According to ML-r²SCAN shifted to the HSE06 gap, Sr2LaTaN4 [P2/m, monoclinic] has an optical birefringence (λ → ∞) of 0.219.
At the ML-r²SCAN+rVV10 shifted to the HSE06 gap level, LiTlCeCl6 [P-31c, trigonal] shows an optical birefringence (λ → ∞) of 0.0175.
At the ML-r²SCAN shifted to the HSE06 gap + spin-orbit coupling level, NaLi2Sc3Ge3O12 [P-1, triclinic] shows an optical birefringence (λ → ∞) of 0.036.
According to ML-r²SCAN+U shifted to the HSE06 gap, Ba2CaCuGa2F14 [C2/c] has an optical birefringence (λ → ∞) of 0.0119.
According to ML-r²SCAN+rVV10 shifted to the HSE06 gap, C14H14P12O6Zn [P-1] has an optical birefringence (λ → ∞) of 0.124.
According to ML-r²SCAN+rVV10 shifted to the HSE06 gap, C12H16N2O5S [P-1, triclinic] has an optical birefringence (λ → ∞) of 0.32.
According to ML-r²SCAN+rVV10 shifted to the HSE06 gap, K3LiCe2Se6 [C2/m] has an optical birefringence (λ → ∞) of 0.228.
At the ML-r²SCAN+rVV10 shifted to the HSE06 gap level, C14H13N5OZn [P-1, triclinic] shows an optical birefringence (λ → ∞) of 0.45.
At the ML-r²SCAN shifted to the HSE06 gap level, NaTlS2O7 [P2] shows an optical birefringence (λ → ∞) of 0.0207.
At the ML-r²SCAN shifted to the HSE06 gap level, NiIrF5 [C2/c] shows an optical birefringence (λ → ∞) of 0.091.
At the ML-r²SCAN shifted to the HSE06 gap level, K2Sb2(C2O4)F6 [C2/c] shows an optical birefringence (λ → ∞) of 0.155.
According to ML-r²SCAN shifted to the HSE06 gap, Na3NpO4 [P2/c] has an optical birefringence (λ → ∞) of 0.159.
At the ML-r²SCAN shifted to the HSE06 gap level, AgNO3 [R-3c, rhombohedral] shows an optical birefringence (λ → ∞) of 0.35.
According to ML-r²SCAN shifted to the HSE06 gap, BaSO3 [R3c, rhombohedral] has an optical birefringence (λ → ∞) of 0.070.
At the ML-r²SCAN shifted to the HSE06 gap level, Cs5Pu3Ag5Pb2S15 [Cmcm, orthorhombic] shows an optical birefringence (λ → ∞) of 0.30.
According to ML-r²SCAN shifted to the HSE06 gap, TlCdIO6 [P-31c, trigonal] has an optical birefringence (λ → ∞) of 0.055.
According to ML-r²SCAN shifted to the HSE06 gap, Sc3BeInS7 [P63] has an optical birefringence (λ → ∞) of 0.038.
At the ML-r²SCAN shifted to the HSE06 gap level, CdCoTe3O11 [P-42m, tetragonal] shows an optical birefringence (λ → ∞) of 0.070.
According to ML-r²SCAN+rVV10 shifted to the HSE06 gap, Na8Mn2Hg7Te12 [R3m, rhombohedral] has an optical birefringence (λ → ∞) of 0.117.
At the ML-r²SCAN+rVV10 shifted to the HSE06 gap level, C8H12FeN2O4Li [Pmc21] shows an optical birefringence (λ → ∞) of 0.080.
According to ML-r²SCAN shifted to the HSE06 gap, Na2TmI2Cl4 [C2/m, monoclinic] has an optical birefringence (λ → ∞) of 0.39.
According to ML-r²SCAN shifted to the HSE06 gap + spin-orbit coupling, Bi2SCl4 [P42/mnm] has an optical birefringence (λ → ∞) of 0.255.
According to ML-r²SCAN shifted to the HSE06 gap, AgCoF6 [P-1, triclinic] has an optical birefringence (λ → ∞) of 0.38.
At the ML-r²SCAN shifted to the HSE06 gap level, Li2Sc2HfS6 [C2/m, monoclinic] shows an optical birefringence (λ → ∞) of 0.219.
At the ML-r²SCAN+U shifted to the HSE06 gap level, ZnMnO(BiO4) [Pnma, orthorhombic] shows an optical birefringence (λ → ∞) of 0.127.
At the ML-r²SCAN shifted to the HSE06 gap level, Zn3CrH9 [Cc] shows an optical birefringence (λ → ∞) of 0.045.
At the ML-r²SCAN shifted to the HSE06 gap level, Na3GaF6 [C2/c, monoclinic] shows an optical birefringence (λ → ∞) of 0.0030.
At the ML-r²SCAN+rVV10 shifted to the HSE06 gap level, SrLaAgTe3 [P21/m] shows an optical birefringence (λ → ∞) of 0.071.
According to ML-r²SCAN+U shifted to the HSE06 gap, NpVO5 [Pbcm, orthorhombic] has an optical birefringence (λ → ∞) of 0.153.
According to ML-r²SCAN shifted to the HSE06 gap, SiNiSe3S7 [Cmcm, orthorhombic] has an optical birefringence (λ → ∞) of 0.59.
At the ML-r²SCAN+U shifted to the HSE06 gap level, NpFeO5 [Pbcm, orthorhombic] shows an optical birefringence (λ → ∞) of 0.175.
According to ML-r²SCAN+U shifted to the HSE06 gap, Ca4Si4O11 [P1, triclinic] has an optical birefringence (λ → ∞) of 0.0173.